formula; space group; case; method; remark; result
Nb6C5 in contact with CdS (0001); -; -; ML-DFT (r2SCAN); -; interfacial energy γ 0.2 J/m²
amorphous Si63Al37 oxide; -; -; ML-hybrid DFT (HSE06); a learned potential made the glass; predicted energy gap including band tails 5.9 eV
Fm-3m K2SnCl6 (110) on top of Pn-3m Cu2O (110); -; -; ML-r2SCAN+rVV10; this method failed a lab check; work of separation 0.7 J/m²
Cs8ThZr3Br24; Cm; -; ML-r2SCAN+rVV10; -; mh* 6 m0
Li6GaH9Ru2; Cmc21; -; ML-DFT (r2SCAN); -; bulk elastic modulus 51 GPa
calcium zirconium oxide; Pnma; V_Ca, optimal growth conditions for forming the defect; ML-r2SCAN with HSE06 band edges; further charges may be stable; formation energy (EF = Eg/2) 0.5 eV
Ir (111)/bixbyite-structured Sc2O3 (110) interface; -; -; ML-r2SCAN+rVV10 with HSE06 band edges; -; electron Schottky barrier 2.8 eV
a-Hf0.74Al0.2Zr0.06O1.603N0.198; -; -; ML-DFT (r2SCAN); a learned potential made the glass; static relative permittivity εr 19
Nd2CaO4; C2/m; -; ML-DFT (r2SCAN); -; average electron effective mass 0.7 m0
H impurity in Au at T = 800 K; -; -; ML-DFT (r2SCAN); -; grain-boundary segregation free energy ΔG_seg -0.1 eV
amorphous Sn37Co63 at 2.340 g/cm³; -; -; ML-r2SCAN+rVV10; a learned potential made the glass; E 107 GPa
antimony; R-3m; isolated Pt impurity; ML-r2SCAN+rVV10; -; heat of solution with respect to the pure elemental solute 0.1 eV
ZrB12 in contact with InP (001); -; -; ML-DFT (r2SCAN); -; interfacial energy γ 1.3 J/m²
Th3Zr3Ge3Te3N10; P21/m; V_Th (q = 0), Th-rich conditions; ML-DFT (r2SCAN); -; formation energy 8.8 eV
Sc6FeIn2; P-62m; -; ML-DFT (r2SCAN); -; plasma energy 2.3 eV
a-Ga9S77Se14; -; -; ML-DFT (r2SCAN); a learned potential made the glass; static relative permittivity εr 6.1